Estimates, from a fitted model

# ML-estimated polycrystalline bulk modulus [gigapascals]; ML-estimated enthalpy of formation [eV/atom]
PrCO$_3$Br 71 -2.49
Ti0.5194TaC0.4606 220 -0.58
Mn0.03Cd0.97S 61 -0.78
HfCu$_{4.48}$Ag$_{0.52}$ 150 -0.13
Ga$_{0.25}$Fe$_{0.75}$Te$_{0.92}$ 33 -0.25
Co14LaMg12Y16 53 -0.17
GdCu$_2$O$_5$ 140 -1.71
Mo$_3$Si$_7$ 200 -0.43
NaBeH$_3$ 25 -0.21
Gd$_2$Se$_2$O$_7$ 90 -2.40
Sb$_6$FeTe$_2$ 50 -0.10
NaTe$_3$ 18 -0.39
Li$_2$Cu$_2$TeO$_6$ 90 -1.45
Ba$_{0.92}$Ni$_4$Sn$_8$Sb$_4$ 80 -0.33
Sn$_3$Rh 100 -0.36
Co0.9Ir0.1 200 0.00
Na$_{0.92}$Ag$_{0.08}$Br 20 -1.74
Cs$_{0.4}$K$_{0.6}$ 2.6 -0.04
Nb$_2$VSbO$_9$ 70 -2.44
SrSn2F10 34 -3.02
NbIn$_2$ 100 -0.11
Ca$_{0.4}$Nd$_{1.6}$CoO$_4$ 150 -2.94
RbCeFe$_4$As$_4$ 58 -0.55
Cs$_4$BaP$_2$IrO$_{10}$ 40 -2.34